ML estimates for real and hypothetical materials

When amorphous SiO2/HfO2 with an oxide layer of 75% Sr and 25% Ba is calculated with ML-r2SCAN meta-GGA (remark: a learned potential made the glass; this method failed a lab check; the HfO2 is largely crystalline), the threshold shift is -1.23 V.
We ran ML-r2SCAN meta-GGA on a-SiO2/a-HfO2 (oxide layer: 50% Ge + 50% Sc, 3.6×10¹⁴ cations/cm²) (remark: a learned potential made the glass; this method failed a lab check; the HfO2 is largely crystalline) and found that its threshold shift is -0.09 V.
When an amorphous SiO2/HfO2 gate stack with 75% Sr–25% Sc oxide dipole layer is calculated with ML-r2SCAN meta-GGA (remark: a learned potential made the glass; this method failed a lab check; the HfO2 is largely crystalline), the threshold shift is -0.96 V.
When a-SiO2/a-HfO2 (oxide layer: 50% Al + 50% Rb, 3.6×10¹⁴ cations/cm²) is calculated with ML-r2SCAN meta-GGA (remark: a learned potential made the glass; this method failed a lab check; the HfO2 is largely crystalline), the threshold shift is -1.02 V.
When an amorphous SiO2/HfO2 gate stack with 75% Po–25% Zr oxide dipole layer is calculated with ML-r2SCAN meta-GGA (remark: a learned potential made the glass; this method failed a lab check; the HfO2 is largely crystalline), the threshold shift is -0.78 V.
When amorphous SiO2/HfO2 with an oxide layer of 75% Rb and 25% Y is calculated with ML-r2SCAN meta-GGA (remark: a learned potential made the glass; this method failed a lab check; the HfO2 is largely crystalline), the threshold shift is -1.74 V.
When amorphous SiO2/HfO2 with an oxide layer of 75% Ge and 25% Zr is calculated with ML-r2SCAN meta-GGA (remark: a learned potential made the glass; this method failed a lab check; the HfO2 is largely crystalline), the threshold shift is -0.08 V.
When an amorphous SiO2/HfO2 gate stack with 75% Cs–25% W oxide dipole layer is calculated with ML-r2SCAN meta-GGA (remark: a learned potential made the glass; this method failed a lab check; the HfO2 is largely crystalline), the threshold shift is -1.72 V.
We ran ML-r2SCAN meta-GGA on an amorphous SiO2/HfO2 gate stack with 75% Pm–25% Rb oxide dipole layer (remark: a learned potential made the glass; this method failed a lab check; the HfO2 is largely crystalline) and found that its threshold shift is -0.93 V.
When an amorphous SiO2/HfO2 gate stack with 75% Po–25% Ga oxide dipole layer is calculated with ML-r2SCAN meta-GGA (remark: a learned potential made the glass; this method failed a lab check; the HfO2 is largely crystalline), the threshold shift is -0.72 V.
When an amorphous SiO2/HfO2 gate stack with 75% Sr–25% Zr oxide dipole layer is calculated with ML-r2SCAN meta-GGA (remark: a learned potential made the glass; this method failed a lab check; the HfO2 is largely crystalline), the threshold shift is -0.95 V.
When an amorphous SiO2/HfO2 gate stack with 75% Ga–25% Ge oxide dipole layer is calculated with ML-r2SCAN meta-GGA (remark: a learned potential made the glass; this method failed a lab check; the HfO2 is largely crystalline), the threshold shift is 0.11 V.
We ran ML-r2SCAN meta-GGA on an amorphous SiO2/HfO2 gate stack with 75% Lu–25% La oxide dipole layer (remark: a learned potential made the glass; this method failed a lab check; the HfO2 is largely crystalline) and found that its threshold shift is -0.35 V.
When an amorphous SiO2/HfO2 gate stack with 75% Sm–25% Ga oxide dipole layer is calculated with ML-r2SCAN meta-GGA (remark: a learned potential made the glass; this method failed a lab check; the HfO2 is largely crystalline), the threshold shift is -0.39 V.
We ran ML-r2SCAN meta-GGA on amorphous SiO2/HfO2 with an oxide layer of Pa (remark: a learned potential made the glass; this method failed a lab check; the HfO2 is largely crystalline) and found that its threshold shift is -0.21 V.
We ran ML-r2SCAN meta-GGA on a-SiO2/a-HfO2 (oxide layer: 50% Dy + 50% Zr, 10.9×10¹⁴ cations/cm²) (remark: a learned potential made the glass; this method failed a lab check; the HfO2 is largely crystalline) and found that its threshold shift is -0.23 V.